Estimated by a model fitted to DFT

## rhombohedral KLuS2 (10-14) with a trigonal Ta2N (10-10) overlayer
ML-predicted r²SCAN+rVV10 results
remark: this method failed a lab check: work of separation
work of interfacial separation: 1.23 J/m²